These calculated values have been blurred a little, so none is exact.

Approximate r2SCAN (Ansatz, on a learned potential's structure, mesh ang: 32) | the Mo Σ3(111) GB with interstitial S at site 2 | segregation energy per point defect | -2.07 eV
For vacancy-mediated vanadium diffusion on the Ir sublattice in fcc Ir (Fm-3m), approximate r2SCAN gives the vacancy formation energy as 1.7 eV.
Within approximate HSE06, the migration barrier along [0 0 1] for migration of the vanadium interstitial in α-quartz GeO2 (P3121, q = +2, unpaired electrons: 3) comes to about 0.3 eV.
Evaluating the binding energy Eb (neutral pair from neutral constituents, positive means attraction) for substitutional Sn next to substitutional N in diamond cubic Si with approximate HSE06 gives about 0.16 eV.
In this work, the p-type Schottky barrier height for silicon (111) contacted by Er3Si5, with In segregated at the interface (remark: this method failed its lab check; 4f levels left out) at the approximate r2SCAN with HSE06 band edges level is 0.7 eV.
What does approximate r2SCAN give for the binding energy Eb (La_Al (q = +2) + Si_Al (q = +1) -> (La_Al–Si_Al) (q = +3), positive means attraction) of a Si-for-Al substitution next to a La-for-Al substitution in sapphire (Al2O3)? about -0.6 eV.
The work of interfacial separation obtained with approximate r2SCAN+rVV10 for the monoclinic ditellurium pentoxide (001)/tetragonal zirconia (100) interface is about 1.65 J m-2.
Question: For substitutional Si next to substitutional B in diamond (C), what is the binding energy Eb (neutral pair from neutral constituents, positive means attraction) in approximate HSE06? Answer: about 0.8 eV.
Based on approximate HSE06, the binding energy Eb (neutral pair from neutral constituents, positive means attraction) for an In-for-Ga substitution next to a Be-for-Ga substitution in β-Ga2O3 (C2/m) is estimated at -0.21 eV.
What does approximate HSE06 + SOC give for the ΔEc (In0.5Al0.5P relative to Si0.0625Ge0.9375) of the interface of Ge0.9375Si0.0625 with Al0.5In0.5P, strained to Ge (110) (remark: this method failed a lab check: barrier for electrons)? about 0.2 eV.
With approximate PBE0, the transition level (0/2−) above Ev for an O-for-F substitution next to an O-for-F substitution in calcium fluoride CaF2 (Fm-3m) is 5.61 eV.
The transition level (+/−) above Ev that approximate r2SCAN assigns to Nb on Hf's site next to Sr on Hf's site in monoclinic HfO2 (P21/c) (remark: the host may rearrange around Nb_Hf–Sr_Hf(+1)) is 0.2 eV.
Evaluating the binding energy Eb (Cl_O (q = +1) + v_O (q = 0) -> (Cl_O–v_O) (q = +1), positive means attraction) for Cl on O's site next to a vacancy of O in α-Al2O3 (R-3c) with approximate PBE0 gives 0.40 eV.
For interstitial Br at the Si/Si0.75Ge0.25(001) interface (1.66×10¹⁴ per cm²) (remark: the alloy is an ordered stand-in), approximate r2SCAN gives the E(solute at interface) − E(solute in bulk Si0.75Ge0.25) as -0.1 eV.
The approximate r2SCAN result for the upper bound on the migration barrier in the (1 0 0) plane of F migration by the vacancy mechanism in Ga2O3 (C2/m, β-phase, on O's site, paired with a vacancy of O, charge +3) (remark: The guest and the vacancy have formal charges of one sign, so they may repel, and be kept together only by the definition) is 1.68 eV.
Density functional theory with approximate HSE06 puts the metastable double acceptor level (−/2−) below Ec for N on O's site next to interstitial Cu in monoclinic HfO2 (P21/c) (remark: the host may rearrange around N_O–Cu_i(-2)) at about 0.86 eV.
What does approximate HSE06 give for the binding energy Eb (neutral pair from neutral constituents, positive means attraction) of a Zr-for-In substitution next to a Sn-for-In substitution in cubic In2O3? about 0.08 eV.
Evaluating the lowest calculated energy vs. the NN pair (charge +2, separation 5.55 Å) for a P-for-Ge substitution next to a P-for-Ge substitution in zinc-blende SiGe (F-43m, an ordered alloy) (remark: P_Ge–P_Ge can rearrange into a lower defect) with approximate r2SCAN gives about 0.08 eV.
